Estimates for ideal, clean interfaces

At the ML-r²SCAN+rVV10 level, InTaO4 (010) [P2/c]/ScTaO4 (010) [P2/c] shows an ideal work of separation of 2.26 J m-2.
At the ML-r²SCAN+rVV10 level, SrSn (001) [Cmcm]/Lu2Si2O7 (010) [C2/m] (remark: this method failed a lab check: work of separation) shows an ideal work of separation of 1.05 J m-2.
According to ML-r²SCAN+rVV10, TaS2 (0001) [P63/mmc]/FeNi3 (111) [Pm-3m] has an ideal work of separation of 2.01 J m-2.
At the ML-r²SCAN+rVV10 level, ZnGa2O4 (110) [Fd-3m]/LaScO3 (001) [Pnma] shows an ideal work of separation of 2.66 J m-2.
According to ML-r²SCAN+rVV10, LaMg (110) [Pm-3m]/Fe (100) [Im-3m] has an ideal work of separation of 2.73 J m-2.
At the ML-r²SCAN+rVV10 level, ScAs (100) [Fm-3m]/HoTl (111) [Pm-3m] shows an ideal work of separation of 1.37 J m-2.
At the ML-r²SCAN+rVV10 level, DyH2 (110) [Fm-3m]/SrMnO3 (100) [Pm-3m] (remark: this method failed a lab check: work of separation) shows an ideal work of separation of 3.13 J m-2.
According to ML-r²SCAN+rVV10, R-3m BaGeF6(10-10) on P41212 TeO2(110) has an ideal work of separation of 0.39 J m-2.
According to ML-r²SCAN+rVV10, CdSnAs2 (110) [I-42d]/SiC (110) [F-43m] has an ideal work of separation of 1.77 J m-2.
According to ML-r²SCAN+rVV10, Cmcm ZrSi(001) on I4/mcm Nb5Si3(101) has an ideal work of separation of 4.21 J m-2.
At the ML-r²SCAN+rVV10 level, Ag2SO4 (001) [Fddd]/MnPS3 (001) [C2/m] shows an ideal work of separation of 0.44 J m-2.
According to ML-r²SCAN+rVV10, R-3m LiRhO2(0001) on Cmc21 Cs2Se3(110) has an ideal work of separation of 0.54 J m-2.